A fitted model's guesses

| compound | functional | remark | effective workfunction Φ$_{eff}$ [eV] |
|---|---|---|---|
| film of ReAu on amorphous HfSiO$_4$ | ML-r²SCAN | a learned potential made the glass; this method failed a lab check | 4.8 |
| film of CoHf on amorphous HfO$_2$, with 2 O/nm² at the interface | ML-r²SCAN | a learned potential made the glass; this method failed a lab check | 3.7 |
| film of Re$_3$Os on amorphous ZrO$_2$, with 2 O/nm² at the interface | ML-r²SCAN | a learned potential made the glass; this method failed a lab check | 4.4 |
| film of Ba$_3$Al on amorphous SiO$_2$ | ML-r²SCAN | a learned potential made the glass; this method failed a lab check | 2.8 |
| film of crystalline OsRu on amorphous HfO$_2$ | ML-r²SCAN | a learned potential made the glass; this method failed a lab check | 4.6 |
| film of Sb$_3$Zr on amorphous SiO$_2$ | ML-r²SCAN | a learned potential made the glass; this method failed a lab check | 4.4 |
| film of MgTa on amorphous ZrO$_2$, with 7 O/nm² at the interface | ML-r²SCAN | a learned potential made the glass; this method failed a lab check | 3.5 |
| film of crystalline HfNbN$_2$ on amorphous ZrO$_2$ | ML-r²SCAN | a learned potential made the glass; this method failed a lab check | 3.8 |
| film of crystalline Ta$_3$Be on amorphous HfO$_2$, with 2 O/nm² at the interface | ML-r²SCAN | a learned potential made the glass; this method failed a lab check | 3.8 |
| crystalline Nb3YN4 on amorphous ZrO2 | ML-r²SCAN | a learned potential made the glass; this method failed a lab check | 3.6 |
| film of crystalline Sc on amorphous SiO$_2$ | ML-r²SCAN | a learned potential made the glass; this method failed a lab check | 3.3 |
| film of W$_3$Zr on amorphous ZrO$_2$ | ML-r²SCAN | a learned potential made the glass; this method failed a lab check | 3.8 |
| film of Sn$_3$Pt on amorphous ZrO$_2$ | ML-r²SCAN | a learned potential made the glass; this method failed a lab check | 4.3 |
| largely disordered Tl3Mg on amorphous HfSiO4 | ML-r²SCAN | a learned potential made the glass; this method failed a lab check | 3.9 |
| film of largely disordered MoTl on amorphous HfSiO$_4$ | ML-r²SCAN | a learned potential made the glass; this method failed a lab check | 4.1 |
| MoSn on amorphous SiO2 | ML-r²SCAN | a learned potential made the glass; this method failed a lab check | 4.3 |